distrontium silicide (100)/cuprous oxide (110) heterostructure / ML-r²SCAN+rVV10 with HSE06 band edges / valence offset (film less substrate): 1.2 eV
Pb2TeF2 in I4/mmm / ML-r²SCAN+rVV10 / shear modulus: 23 GPa
Cs3Ir8O16 in C2/m / ML-r²SCAN / plasma frequency: 0.9 eV
GaP/Si0.53125Ge0.46875 on Si0.5Ge0.5(001) / ML-HSE06 with spin–orbit coupling (remark: this method failed a lab check) / hole barrier from the first layer into the second: -0.4 eV
yttrium disilicate (111)–scandium(0001) interface / ML-r²SCAN+rVV10 with HSE06 band edges / electron barrier: 1.4 eV
film of Ni3Sb on a-SiO2 / ML-r²SCAN (remark: a learned potential made the glass; this method failed a lab check) / effective work function: 4.4 eV
In3Ga3SnTe10 in C2 / ML-HSE06 / estimated band gap: 1.3 eV
lanthanum scandate–SrHfxSn1−xO3 (x = 0.25) heterointerface, strained to GdScO3 (001) / an ML model of a dielectric-dependent hybrid with spin–orbit coupling (remark: this method failed a lab check) / hole barrier from the first layer into the second: 0.7 eV
TaIrSe4 in bilayer form / ML-r²SCAN+rVV10 (remark: this method failed a lab check) / work of separation: 0.34 J/m²
Ca6GeS5 in C2/m / ML-r²SCAN / formation energy: -2.1 eV per atom
Zn2Ta2O7 in Cmcm / ML-r²SCANh / electronic permittivity: 4.4
monolayer arsenene supported on hafnium nitride (100) / ML-r²SCAN+rVV10 with HSE06 band edges (remark: this method failed a lab check) / electron barrier: 0.4 eV
monolayer zirconium trisulfide supported on Nb2CS2 / ML-r²SCAN+rVV10 / unrelaxed work of separation: 0.3 J/m²
Zr3C2V in Immm, (010) face / ML-r²SCAN / work function: 3.5 eV
NbBO4 in I41/amd / ML-r²SCAN, quasi-harmonic to first order / mean linear thermal expansion at 300 K by r2SCAN: 4 10⁻⁶/K
Sb(0001) on Li3PO4(010) (lithiophosphate structure) / ML-r²SCAN+rVV10 with HSE06 band edges / electron barrier: 5.0 eV